Rough figures, taken from calculations and perturbed at random

Crystal  Space group  System  Theory  Result
hafnium oxide (HfO2)  Pca21  Ta–vacancy pair moving on the Hf sublattice, polar orthorhombic, q = -3  approximate r²SCAN  migration energy (Em) parallel to [0 0 1] 2.65 eV
monoclinic ZrO2  -  Al–H defect pair (Al_Zr–H_i)  approximate HSE  pair binding energy (neutral pair from neutral constituents, > 0 is attractive) 4.97 eV
SiC  F-43m  B–vacancy pair moving on the C sublattice, 3C, q = +1  approximate r²SCAN  barrier to long-range migration in three dimensions 5.93 eV
α-Al2O3  R-3c  La on Al's site  approximate HSE  (2+/1+) defect level above the top of the valence band 0.21 eV
aluminum nitride (AlN)  -  Zr–H defect pair (Zr_Al–H_i)  approximate HSE  pair binding energy (Zr_Al^{0} + H_i^{1-} → (Zr_Al–H_i)^{1-}, > 0 is attractive) 0.89 eV
zinc oxide (ZnO)  -  In–Sn defect pair (InZn–SnZn)  approximate HSE  (2+/1+) defect level above the top of the valence band 2.7 eV